Q: What does ML-r²SCAN with HSE06's shift give for amorphous Se70Bi22Si8 oxide (remark: a learned potential made the glass; this method failed a lab check)?
A: The estimated band gap energy by the Tauc method is 4.32 eV.

Task: estimate the ML-r²SCAN with HSE06's shift result for amorphous Hf₀.₄₁Zr₀.₃₅Ga₀.₂₄Ox (remark: a learned potential made the glass; this method failed a lab check).
Answer: estimated band gap energy by the Tauc method 5.22 eV

Task: estimate the ML-r²SCAN with HSE06's shift result for amorphous NbLaOx (Nb:La = 94:6) (remark: a learned potential made the glass; this method failed a lab check).
Answer: estimated band gap energy by the Tauc method 4.17 eV

Task: estimate the ML-r²SCAN with HSE06's shift result for amorphous B₀.₅Si₀.₃₆Zn₀.₁₄Ox (remark: a learned potential made the glass; this method failed a lab check).
Answer: estimated band gap energy by the Tauc method 6.06 eV

Q: What does ML-r²SCAN with HSE06's shift give for amorphous Si₀.₆₇P₀.₂₄Mg₀.₀₉Ox (remark: a learned potential made the glass; this method failed a lab check)?
A: The estimated band gap energy by the Tauc method is 7.48 eV.

Task: estimate the ML-r²SCAN with HSE06's shift result for amorphous B₀.₆₆Li₀.₁₉Si₀.₁₅Ox (remark: a learned potential made the glass; this method failed a lab check).
Answer: estimated band gap energy by the Tauc method 7.58 eV

Q: What does ML-r²SCAN with HSE06's shift give for amorphous silicon zirconium oxynitride (Si₀.₇₃Zr₀.₂₇O₁.₂₁₇N₀.₅₂₂) (remark: a learned potential made the glass; this method failed a lab check)?
A: The estimated band gap energy by the Tauc method is 4.07 eV.

Q: What does ML-r²SCAN with HSE06's shift give for amorphous Zr₀.₅₅Ti₀.₂₈Bi₀.₁₇Ox (remark: a learned potential made the glass; this method failed a lab check)?
A: The estimated band gap energy by the Tauc method is 4.03 eV.